ML-r2SCAN+rVV10 gives CH4 glass (mass density 2.168 g cm⁻³) (remark: a learned potential made the glass) a Young modulus of 182 GPa. ML-r2SCAN+rVV10 predicts that Ta0.75Ca0.25O2.12 glass (remark: a learned potential made the glass) has a Young modulus of 85 GPa. ML-r2SCAN predicts that amorphous Fe82Si11Ga7 (remark: a learned potential made the glass; the modulus is about 15% above a fully relaxed glass's) has a Young modulus of 145 GPa. ML-r2SCAN+rVV10 gives Se0.39S0.34Ge0.19Y0.08 glass (remark: a learned potential made the glass) a Young modulus of 17.4 GPa. ML-r2SCAN gives glassy Co0.66P0.2Sr0.09Cr0.05 (remark: a learned potential made the glass; the modulus is about 15% above a fully relaxed glass's) a Young modulus of 113 GPa. ML-r2SCAN+rVV10 gives Zr0.51Ti0.31Si0.18Ox glass (remark: a learned potential made the glass) a Young modulus of 118 GPa. ML-r2SCAN+rVV10 gives Ti0.42Nb0.3Bi0.28O2.01 glass (remark: a learned potential made the glass) a Young modulus of 82 GPa. ML-r2SCAN+rVV10 gives Se0.72Ga0.25Ag0.03 glass (remark: a learned potential made the glass) a Young modulus of 23.6 GPa. ML-r2SCAN predicts that amorphous Ta67Ti21Zr12 (remark: a learned potential made the glass; the modulus is about 15% above a fully relaxed glass's) has a Young modulus of 107 GPa. ML-r2SCAN+rVV10 predicts that hafnium strontium silicon oxynitride glass (Sr/(Hf+Sr+Si) = 0.29, Si/(Hf+Sr+Si) = 0.09, N/(N+O) = 0.5) (remark: a learned potential made the glass) has a Young modulus of 109 GPa. ML-r2SCAN+rVV10 predicts that amorphous In64Al23As10Si3 oxide (remark: a learned potential made the glass) has a Young modulus of 108 GPa. ML-r2SCAN predicts that glassy Ni0.91P0.09 (remark: a learned potential made the glass; the modulus is about 15% above a fully relaxed glass's) has a Young modulus of 123 GPa. ML-r2SCAN predicts that glassy Fe0.55B0.2Ti0.13Bi0.12 (remark: a learned potential made the glass; the modulus is about 15% above a fully relaxed glass's) has a Young modulus of 110 GPa. ML-r2SCAN+rVV10 gives Si0.43B0.36Sr0.21O1.61 glass (remark: a learned potential made the glass) a Young modulus of 50.9 GPa. ML-r2SCAN+rVV10 predicts that glassy Al0.46W0.3Sb0.24 (remark: a learned potential made the glass) has a Young modulus of 106 GPa. ML-r2SCAN gives glassy Fe0.62Ni0.21B0.1W0.07 (remark: a learned potential made the glass; the modulus is about 15% above a fully relaxed glass's) a Young modulus of 154 GPa.